Estimated by a model fitted to DFT

ML-r2SCAN+rVV10 predicts that Pd$_{2}$Si(10$\bar{1}$0) deposited on BeF$_{2}$(10$\bar{1}$1) (remark: this method failed a lab check: work of separation) has a W$_{sep}$ of 0.5 J/m2.

ML-r2SCAN+rVV10 predicts that ScB$_{12}$(110) deposited on YIr$_{2}$(110) has a W$_{sep}$ of 4.9 J/m2.

ML-r2SCAN+rVV10 gives Pm-3m ZrRu(100) on Fm-3m Pt(111) a W$_{sep}$ of 5.6 J/m2.

ML-r2SCAN+rVV10 gives I4/mcm W5Si3(101) on Fd-3m LaRh2(111) a W$_{sep}$ of 3.5 J/m2.

ML-r2SCAN+rVV10 gives YNi$_{2}$(111) deposited on CoSn(0001) a W$_{sep}$ of 3.9 J/m2.

ML-r2SCAN+rVV10 gives Li$_{2}$Te(110) deposited on CuInTe$_{2}$(110) a W$_{sep}$ of 0.8 J/m2.

ML-r2SCAN+rVV10 gives Cs(111) deposited on TaNi$_{3}$(100) a W$_{sep}$ of 1 J/m2.

ML-r2SCAN+rVV10 gives a Ce(111)/C(001) (diamond structure) stack (remark: this method failed its lab check) a W$_{sep}$ of 3.7 J/m2.

ML-r2SCAN+rVV10 predicts that BaS$_{3}$(001) deposited on LiCl(100) has a W$_{sep}$ of 0.2 J/m2.

ML-r2SCAN+rVV10 gives Li$_{2}$CN$_{2}$(101) deposited on Ca$_{4}$Sb$_{2}$O(001) a W$_{sep}$ of 0.6 J/m2.

ML-r2SCAN+rVV10 predicts that ZrOS(110) deposited on ThO$_{2}$(110) has a W$_{sep}$ of 1.9 J/m2.

ML-r2SCAN+rVV10 gives Ru(10$\bar{1}$1) deposited on SiO$_{2}$(101) [I$\bar{4}$2d] (remark: this method failed a lab check: work of separation) a W$_{sep}$ of 2.2 J/m2.

ML-r2SCAN+rVV10 predicts that Pd(001) on TiB(101) (FeB structure) (remark: this method has passed no lab check, and failed one on pairs that react) has a W$_{sep}$ of 4.5 J/m2.

ML-r2SCAN+rVV10 gives LaMg$_{3}$(111) deposited on ScSe(100) a W$_{sep}$ of 1 J/m2.

ML-r2SCAN+rVV10 gives P63/mcm Hf5Ge3(10-11) on Fm-3m PaN(111) a W$_{sep}$ of 3.1 J/m2.

ML-r2SCAN+rVV10 gives Nb$_{2}$GaC(10$\bar{1}$0) deposited on Pd$_{2}$B(110) a W$_{sep}$ of 2.8 J/m2.

ML-r2SCAN+rVV10 predicts that In(001) deposited on SnSe(010) [Cmcm] (remark: this method failed a lab check: work of separation) has a W$_{sep}$ of 0.6 J/m2.

ML-r2SCAN+rVV10 predicts that Im-3m Na(110) on Pm-3m CsBr(110) (remark: this method failed a lab check: work of separation) has a W$_{sep}$ of 0.2 J/m2.

ML-r2SCAN+rVV10 predicts that SrAg$_{5}$(10$\bar{1}$0) deposited on WSi$_{2}$(101) has a W$_{sep}$ of 1.9 J/m2.

ML-r2SCAN+rVV10 predicts that Hf$_{3}$Ge$_{2}$(100) deposited on ZnGa$_{2}$S$_{4}$(100) (remark: this method failed a lab check: work of separation) has a W$_{sep}$ of 2.5 J/m2.

ML-r2SCAN+rVV10 predicts that Fm-3m Ca(110) on Pnma NiGe(101) has a W$_{sep}$ of 2.4 J/m2.

ML-r2SCAN+rVV10 gives Pm-3m RuAl(110) on Pm-3n Nb3Pt(110) a W$_{sep}$ of 4.7 J/m2.

ML-r2SCAN+rVV10 gives Si(110) deposited on SrMg$_{2}$As$_{2}$(0001) a W$_{sep}$ of 1.1 J/m2.

ML-r2SCAN+rVV10 gives Ti$_{5}$Si$_{3}$(10$\bar{1}$1) deposited on KSmS$_{2}$(0001) (remark: this method failed a lab check: work of separation) a W$_{sep}$ of 0.8 J/m2.